A fitted model's guesses for materials that may not exist (not first-principles results)

## junction between GaPSb (43.75% Sb) and Ge (substrate: GaP(001))
ML-HSE06 + spin-orbit coupling results
remark: this method failed a lab check
valence band offset (GaP<sub>0.5625</sub>Sb<sub>0.4375</sub> relative to Ge): -0.23 eV

## junction between Si and In<sub>0.4375</sub>Al<sub>0.5625</sub>As<sub>0.375</sub>P<sub>0.625</sub> (substrate: Ge(110))
ML-HSE06 + spin-orbit coupling results
remark: this method failed a lab check
valence band offset (Si relative to In<sub>0.4375</sub>Al<sub>0.5625</sub>As<sub>0.375</sub>P<sub>0.625</sub>): 0.38 eV

## junction between In<sub>0.5625</sub>Ga<sub>0.4375</sub>As<sub>0.6875</sub>Sb<sub>0.3125</sub> and AlAs (substrate: In<sub>0.75</sub>Al<sub>0.25</sub>As(001))
ML-HSE06 + spin-orbit coupling results
remark: this method failed a lab check
valence band offset (In<sub>0.5625</sub>Ga<sub>0.4375</sub>As<sub>0.6875</sub>Sb<sub>0.3125</sub> relative to AlAs): 0.65 eV

## junction between AlAsP (31.25% P) and ZnSeTe (37.5% Te) (substrate: GaAs(110))
ML-HSE06 + spin-orbit coupling results
remark: this method failed a lab check
valence band offset (AlAs<sub>0.6875</sub>P<sub>0.3125</sub> relative to ZnSe<sub>0.625</sub>Te<sub>0.375</sub>): -0.27 eV

## junction between GaAsP (18.75% P) and SiGe (53.125% Ge) (substrate: GaAs(001))
ML-HSE06 + spin-orbit coupling results
remark: this method failed a lab check
valence band offset (GaAs<sub>0.8125</sub>P<sub>0.1875</sub> relative to Si<sub>0.46875</sub>Ge<sub>0.53125</sub>): -0.27 eV

## junction between CdZnO (12.5% Cd) and Mg<sub>0.125</sub>Cd<sub>0.1875</sub>Zn<sub>0.6875</sub>O (substrate: ZnO(0001))
ML-HSE06 + spin-orbit coupling results
remark: this method failed a lab check
valence band offset (Cd<sub>0.125</sub>Zn<sub>0.875</sub>O relative to Mg<sub>0.125</sub>Cd<sub>0.1875</sub>Zn<sub>0.6875</sub>O): 0.09 eV

## junction between Al<sub>0.8125</sub>Ga<sub>0.1875</sub>As<sub>0.9375</sub>Sb<sub>0.0625</sub> and In<sub>0.5</sub>Al<sub>0.5</sub>As<sub>0.6875</sub>Sb<sub>0.3125</sub> (substrate: MgSe(001))
ML-HSE06 + spin-orbit coupling results
remark: this method failed a lab check
valence band offset (Al<sub>0.8125</sub>Ga<sub>0.1875</sub>As<sub>0.9375</sub>Sb<sub>0.0625</sub> relative to In<sub>0.5</sub>Al<sub>0.5</sub>As<sub>0.6875</sub>Sb<sub>0.3125</sub>): -0.42 eV

## Al0.25Ga0.75As0.125P0.875/Al0.9375Ga0.0625P on GaP(001)
ML-HSE06 + spin-orbit coupling results
remark: this method failed a lab check
valence band offset (Al<sub>0.25</sub>Ga<sub>0.75</sub>As<sub>0.125</sub>P<sub>0.875</sub> relative to Al<sub>0.9375</sub>Ga<sub>0.0625</sub>P): 0.53 eV

## junction between ZnCdSe (31.25% Zn) and InAlP (68.75% In) (substrate: InP(001))
ML-HSE06 + spin-orbit coupling results
remark: this method failed a lab check
valence band offset (Zn<sub>0.3125</sub>Cd<sub>0.6875</sub>Se relative to In<sub>0.6875</sub>Al<sub>0.3125</sub>P): -0.28 eV

## In0.3125Ga0.6875As/In0.4375Al0.5625As on AlAs0.25Sb0.75(001)
ML-HSE06 + spin-orbit coupling results
remark: this method failed a lab check
valence band offset (In<sub>0.3125</sub>Ga<sub>0.6875</sub>As relative to In<sub>0.4375</sub>Al<sub>0.5625</sub>As): 0.36 eV

## junction between GaAs and Zn<sub>0.3125</sub>Cd<sub>0.5625</sub>Mg<sub>0.125</sub>S (substrate: GaAs(001))
ML-HSE06 + spin-orbit coupling results
remark: this method failed a lab check
valence band offset (GaAs relative to Zn<sub>0.3125</sub>Cd<sub>0.5625</sub>Mg<sub>0.125</sub>S): 1.58 eV

## junction between Zn<sub>0.6875</sub>Mg<sub>0.3125</sub>S<sub>0.625</sub>Te<sub>0.375</sub> and HgMgS (12.5% Hg) (substrate: GaAs<sub>0.4375</sub>P<sub>0.5625</sub>(001))
ML-HSE06 + spin-orbit coupling results
remark: this method failed a lab check
valence band offset (Zn<sub>0.6875</sub>Mg<sub>0.3125</sub>S<sub>0.625</sub>Te<sub>0.375</sub> relative to Hg<sub>0.125</sub>Mg<sub>0.875</sub>S): 1.67 eV

## junction between In<sub>0.125</sub>Al<sub>0.875</sub>As<sub>0.25</sub>P<sub>0.75</sub> and Cd<sub>0.4375</sub>Mg<sub>0.5625</sub>S<sub>0.625</sub>Se<sub>0.375</sub> (substrate: Ge(110))
ML-HSE06 + spin-orbit coupling results
remark: this method failed a lab check
valence band offset (In<sub>0.125</sub>Al<sub>0.875</sub>As<sub>0.25</sub>P<sub>0.75</sub> relative to Cd<sub>0.4375</sub>Mg<sub>0.5625</sub>S<sub>0.625</sub>Se<sub>0.375</sub>): 1.03 eV

## In0.375Ga0.625P/GaAs on Zn0.5Mg0.5Te(110)
ML-HSE06 + spin-orbit coupling results
remark: this method failed a lab check
valence band offset (In<sub>0.375</sub>Ga<sub>0.625</sub>P relative to GaAs): -0.31 eV

## junction between In<sub>0.4375</sub>Al<sub>0.0625</sub>Ga<sub>0.5</sub>As and Zn<sub>0.125</sub>Cd<sub>0.5</sub>Mg<sub>0.375</sub>S<sub>0.9375</sub>Se<sub>0.0625</sub> (substrate: Zn<sub>0.125</sub>Cd<sub>0.875</sub>Se(001))
ML-HSE06 + spin-orbit coupling results
remark: this method failed a lab check
valence band offset (In<sub>0.4375</sub>Al<sub>0.0625</sub>Ga<sub>0.5</sub>As relative to Zn<sub>0.125</sub>Cd<sub>0.5</sub>Mg<sub>0.375</sub>S<sub>0.9375</sub>Se<sub>0.0625</sub>): 1.49 eV

## junction between SiSn (9.375% Sn) and In<sub>0.375</sub>Al<sub>0.25</sub>Ga<sub>0.375</sub>As (substrate: Ge(001))
ML-HSE06 + spin-orbit coupling results
remark: this method failed a lab check
valence band offset (Si<sub>0.90625</sub>Sn<sub>0.09375</sub> relative to In<sub>0.375</sub>Al<sub>0.25</sub>Ga<sub>0.375</sub>As): 0.07 eV

## junction between InGaAs (75% In) and AlAsP (25% P) (substrate: InAs(001))
ML-HSE06 + spin-orbit coupling results
remark: this method failed a lab check
valence band offset (In<sub>0.75</sub>Ga<sub>0.25</sub>As relative to AlAs<sub>0.75</sub>P<sub>0.25</sub>): 0.28 eV

## Al0.6875Ga0.3125P0.625Sb0.375/In0.0625Al0.5625Ga0.375As0.5Sb0.5 on GaAs(001)
ML-HSE06 + spin-orbit coupling results
remark: this method failed a lab check
valence band offset (Al<sub>0.6875</sub>Ga<sub>0.3125</sub>P<sub>0.625</sub>Sb<sub>0.375</sub> relative to In<sub>0.0625</sub>Al<sub>0.5625</sub>Ga<sub>0.375</sub>As<sub>0.5</sub>Sb<sub>0.5</sub>): -0.39 eV

## Al0.375Ga0.625As/Al0.5625Ga0.4375Sb on InAs(001)
ML-HSE06 + spin-orbit coupling results
remark: this method failed a lab check
valence band offset (Al<sub>0.375</sub>Ga<sub>0.625</sub>As relative to Al<sub>0.5625</sub>Ga<sub>0.4375</sub>Sb): -0.27 eV

## junction between InAlAs (68.75% In) and In<sub>0.375</sub>Al<sub>0.5</sub>Ga<sub>0.125</sub>As (substrate: GaAs<sub>0.75</sub>Sb<sub>0.25</sub>(001))
ML-HSE06 + spin-orbit coupling results
remark: this method failed a lab check
valence band offset (In<sub>0.6875</sub>Al<sub>0.3125</sub>As relative to In<sub>0.375</sub>Al<sub>0.5</sub>Ga<sub>0.125</sub>As): 0.21 eV

## ZnSe0.75Te0.25/In0.6875Ga0.3125Sb on Si0.5Ge0.5(001)
ML-HSE06 + spin-orbit coupling results
remark: this method failed a lab check
valence band offset (ZnSe<sub>0.75</sub>Te<sub>0.25</sub> relative to In<sub>0.6875</sub>Ga<sub>0.3125</sub>Sb): -1.70 eV

## junction between InAlSb (6.25% In) and In<sub>0.875</sub>Al<sub>0.125</sub>As<sub>0.5</sub>Sb<sub>0.5</sub> (substrate: MgSe<sub>0.5625</sub>Te<sub>0.4375</sub>(001))
ML-HSE06 + spin-orbit coupling results
remark: this method failed a lab check
valence band offset (In<sub>0.0625</sub>Al<sub>0.9375</sub>Sb relative to In<sub>0.875</sub>Al<sub>0.125</sub>As<sub>0.5</sub>Sb<sub>0.5</sub>): -0.13 eV

## junction between InAsP (87.5% P) and AlAsSb (62.5% Sb) (substrate: InP(001))
ML-HSE06 + spin-orbit coupling results
remark: this method failed a lab check
valence band offset (InAs<sub>0.125</sub>P<sub>0.875</sub> relative to AlAs<sub>0.375</sub>Sb<sub>0.625</sub>): -0.51 eV

## junction between AlN and InAlN (25% In) (substrate: ZnO(0001))
ML-HSE06 + spin-orbit coupling results
remark: this method failed a lab check
valence band offset (AlN relative to In<sub>0.25</sub>Al<sub>0.75</sub>N): -0.21 eV